Predictions of a model fitted to DFT for real and hypothetical materials (not simulated directly)

compound, symmetry, method, remark, estimated band gap [eV]
InVCl2F, P4/mmm, ML-r2SCAN+U, -, 1.36
C3H5NO3, P21/c, ML-r2SCAN+rVV10, -, 4.62
WNbTa, Fmm2, ML-DFT-PBEsol, -, 0.00
Pd₄Na₃Ge₄, I4̄3m, ML-DFT-r2SCAN, -, 0.00
Ba6CaLa2Ce3Au2O18, Amm2, ML-DFT-r2SCAN, -, 0.92
MnTiSi₂, Pbam, ML-DFT-r2SCAN, -, 0.00
HfLiKTeO₆, Pm, ML-r2SCAN+rVV10, -, 3.19
AlMg₄, I4/m, ML-r2SCAN+rVV10, -, 0.00
BaSr₂As, Amm2, ML-r2SCAN+rVV10, -, 0.00
Ti2Sn9Ge6Ir10Rh3, I4/mcm, ML-DFT-r2SCAN, -, 0.00
TlPm₃Ca₃GeC₂, R3̄m, ML-r2SCAN+rVV10, 4f levels left out, 0.00
TiBaSe₃, C2, ML-r2SCAN+rVV10, -, 0.11